Machine-learning estimates for known or invented materials (not first-principles results).

[ML-r2SCAN meta-GGA] K4Ra3MoWO11 in C2/m (remark: without LO-TO splitting): maximum zone-center phonon frequency (no LO-TO splitting) = 790 cm^-1